Estimated by a model fitted to DFT

tetragonal NbPd3(112) on top of tetragonal pentamolybdenum trisilicide (101) by ML-predicted r2SCAN+rVV10 => work of separation (WoS) 4.19 J/m²
FeB-type zirconium monogermanide (001) on top of face-centered cubic gold(111) by ML-predicted r2SCAN+rVV10 => work of separation (WoS) 2.26 J/m²
cubic niobium-germanium(100) on top of tetragonal Ti5Te4(110) by ML-predicted r2SCAN+rVV10 => work of separation (WoS) 1.79 J/m²
orthorhombic CaAg(111) on top of cubic LaZn(111) by ML-predicted r2SCAN+rVV10 => work of separation (WoS) 1.55 J/m²
R-3m Sb(0001) on Pbam Bi2Al4O9(010) by ML-predicted r2SCAN+rVV10 (remark: this method failed a lab check: work of separation) => work of separation (WoS) 0.18 J/m²
cubic rhodium silicide (111) on top of cubic lead fluoride (111) by ML-predicted r2SCAN+rVV10 (remark: this method failed a lab check: work of separation) => work of separation (WoS) 0.79 J/m²
cubic ScPd3(100) on top of hexagonal magnesium(0001) by ML-predicted r2SCAN+rVV10 => work of separation (WoS) 3.18 J/m²
P63/mmc NiSb(0001) on I-42d AgGaSe2(110) by ML-predicted r2SCAN+rVV10 (remark: this method failed a lab check: work of separation) => work of separation (WoS) 1.75 J/m²
cubic hafnium nitride (100) on top of orthorhombic BaPd(111) by ML-predicted r2SCAN+rVV10 => work of separation (WoS) 1.37 J/m²
cubic MgAu(111) on top of orthorhombic indium monosulfide (100) by ML-predicted r2SCAN+rVV10 (remark: this method failed a lab check: work of separation) => work of separation (WoS) 1.06 J/m²
cubic V3Sb(100) on top of NaCl-type terbium nitride (100) by ML-predicted r2SCAN+rVV10 (remark: this method failed a lab check: work of separation) => work of separation (WoS) 2.92 J/m²
CaCu5-type ThIr5(10-10) on top of trigonal magnesium bromide (0001) by ML-predicted r2SCAN+rVV10 (remark: this method failed a lab check: work of separation) => work of separation (WoS) 0.51 J/m²
trigonal magnesium iodide (0001) on top of trigonal CaMg2Sb2(0001) by ML-predicted r2SCAN+rVV10 => work of separation (WoS) 0.2 J/m²
hexagonal sodium peroxide (0001) on top of trigonal hafnium disulfide (0001) by ML-predicted r2SCAN+rVV10 => work of separation (WoS) 0.58 J/m²
cubic mercuric fluoride (111) on top of tetragonal Zr3GeO8(001) by ML-predicted r2SCAN+rVV10 => work of separation (WoS) 1.88 J/m²
hexagonal Sc5Si3(10-10) on top of tetragonal AgLaOS(102) by ML-predicted r2SCAN+rVV10 (remark: this method failed a lab check: work of separation) => work of separation (WoS) 2.2 J/m²
orthorhombic inverse perovskite Sr3SiO(010) on top of cubic yttrium dititanate (100) by ML-predicted r2SCAN+rVV10 => work of separation (WoS) 2.32 J/m²
face-centered cubic actinium(111) on top of orthorhombic Ag3Sn(100) by ML-predicted r2SCAN+rVV10 => work of separation (WoS) 1.93 J/m²
cubic PdCu3(110) on top of corundum-type chromia(01-12) by ML-predicted r2SCAN+rVV10 (remark: this method failed a lab check: work of separation) => work of separation (WoS) 1.8 J/m²
P6/mmm TaB2(10-12) on Im-3m V(110) by ML-predicted r2SCAN+rVV10 => work of separation (WoS) 5.81 J/m²
Pm-3m VTc(110) on Cmcm ScGe(001) by ML-predicted r2SCAN+rVV10 => work of separation (WoS) 3.31 J/m²
Pm-3m ZrRh3(100) on I4/mcm Ba3TiS5(001) by ML-predicted r2SCAN+rVV10 (remark: this method failed a lab check: work of separation) => work of separation (WoS) 1.54 J/m²
orthorhombic silicon disulfide (110) on top of tetragonal barium tungstate (112) by ML-predicted r2SCAN+rVV10 => work of separation (WoS) 0.24 J/m²
hexagonal Zr5Ge3(0001) on top of face-centered cubic palladium(110) by ML-predicted r2SCAN+rVV10 => work of separation (WoS) 5.19 J/m²